Estimates from a network trained on simulations for possibly hypothetical materials (not calculations)

[ML-HSE06] Ca3Sb2 [Pnma]: predicted direct band gap with SOC = 1.31 eV
[ML-HSE06] ZrNa2Te3 [P21/c]: predicted direct band gap with SOC = 0.67 eV
[ML-r²SCAN+rVV10] SbAs3Se6 [P21/m]: predicted direct band gap with SOC = 0.69 eV
[ML-HSE06] Ag3Rb3Sb2 [R-3m]: predicted direct band gap with SOC = 1.76 eV
[ML-r²SCAN+rVV10] C8K4N4O2Pb [Pca21]: predicted direct band gap with SOC = 3.22 eV
[ML-r²SCAN+rVV10] Ag2BeTe2O6 [P-1]: predicted direct band gap with SOC = 2.74 eV
[ML-GW (G0W0@r²SCAN)] ZnCaAsF [P4/nmm]: predicted direct band gap with SOC = 2.05 eV
[ML-HSE06] Na4I2BrF [P1]: predicted direct band gap with SOC = 4.48 eV